Estimates from a network trained on simulations

ML-r2SCAN+rVV10 gives Pt2Te3 (0001) (R-3m) on a TeO2 (101) (P41212) substrate (remark: this method failed a lab check) a work of separation of 0.28 J/m².

ML-r2SCAN+rVV10 predicts that CuScO2 (10-10) (P63/mmc) on a Si3N4 (10-10) (P31c) substrate (remark: this method failed a lab check) has a work of separation of 2.07 J/m².

ML-r2SCAN+rVV10 gives KCl (100) (Fm-3m) on a SnO2 (110) (P42/mnm) substrate, fit 4 (remark: this method failed a lab check) a work of separation of 0.57 J/m².

ML-r2SCAN+rVV10 gives AgAlS2 (101) (I-42d) on a PbTiO3 (100) (P4mm) substrate (remark: this method failed a lab check) a work of separation of 1.19 J/m².

ML-r2SCAN+rVV10 predicts that Fm-3m ThO2(111) on Ia-3 Lu2O3(100) (remark: this method failed a lab check) has a work of separation of 1.56 J/m².

ML-r2SCAN+rVV10 gives Ni3Sn4 (100) (C2/m) on a Lu2WO6 (100) (P2/c) substrate, fit 2 (remark: this method failed a lab check) a work of separation of 1.42 J/m².

ML-r2SCAN+rVV10 predicts that Pm-3m CsBr(110) on Pm-3m Ca3BiN(110) (remark: this method failed a lab check) has a work of separation of 0.46 J/m².

ML-r2SCAN+rVV10 predicts that P63/mmc NiAs(10-10) on P-1 In4Sn3O12(001) (remark: this method failed a lab check) has a work of separation of 1.04 J/m².

ML-r2SCAN+rVV10 gives BaAu2P4 (111) (Fddd) on a GaPO4 (10-10) (P3121) substrate (remark: this method failed a lab check) a work of separation of 0.88 J/m².

ML-r2SCAN+rVV10 predicts that Pm-3m SrMnO3(111) on Fm-3m NaF(100), fit 2 (remark: this method failed a lab check) has a work of separation of 0.74 J/m².

ML-r2SCAN+rVV10 gives Cu3NbSe4 (110) (P-43m) on a MoS2 (0001) (P63/mmc) substrate (remark: this method failed a lab check) a work of separation of 0.40 J/m².

ML-r2SCAN+rVV10 gives MnF2 (100) (P42/mnm) on a CaTiO3 (110) (Pm-3m) substrate (remark: this method failed a lab check) a work of separation of 1.50 J/m².